Properties predicted by machine learning:

Calculations on CoGa₅O₁₂ (C2/m, #12) with ML-r2SCAN+U+rVV10 yield an elastic shear modulus of 74 GPa.